A fitted model's guesses for real and hypothetical materials (not first-principles results):

ML-RPBE run on Li2MnZrO4 [I-4m2, #119], (100) face finished: adsorption energy of N by RPBE = 1.70 eV
an ML model of the study of adsorption in HSE06 (starting from r2SCAN's structures) run on CdSnAs2 [Pmc21], (010) surface finished: adsorption energy of CO by HSE06 = -0.11 eV
ML-RPBE run on Hf2TaN3 [P-3m1, #164], (01-14) face finished: adsorption energy of H by RPBE = -0.57 eV
ML-RPBE run on Ir3B2 [Imma, #74], (114) face finished: adsorption energy of N by RPBE = -0.25 eV
ML-r2SCAN run on Sr2Ca3Ag2 [C2/m], (10-1) surface finished: adsorption energy of CH3 by r2SCAN = 0.08 eV
ML-r2SCAN run on Ce3Mg4Si4 [Immm, #71], (112) face finished: adsorption energy of S by r2SCAN = -2.79 eV
ML-RPBE run on MgOsGa [Pnma], (101) surface finished: adsorption energy of OOH by RPBE = 2.43 eV
an ML model of the study of adsorption in HSE06 (starting from r2SCAN's structures) run on CaHfO3 [Pnma, #62], (010) face finished: adsorption energy of F by HSE06 = 0.33 eV
ML-r2SCAN run on HfZr2C3 [P-3m1], (01-13) surface finished: adsorption energy of O by r2SCAN = -0.37 eV
an ML model of the study of adsorption in HSE06 (starting from r2SCAN's structures) run on La3Fe8B6 [Fmmm, #69], (133) face finished: adsorption energy of S by HSE06 = -3.20 eV
an ML model of the study of adsorption in HSE06 (starting from r2SCAN's structures) run on Pd3Se4 [Fd-3m, #227], (111) face finished: adsorption energy of F by HSE06 = 0.64 eV
an ML model of the study of adsorption in HSE06+D4 (starting from r2SCAN's structures) run on WPd2Zn [P4/mmm], (102) surface finished: adsorption energy of H by HSE06+D4 = -1.04 eV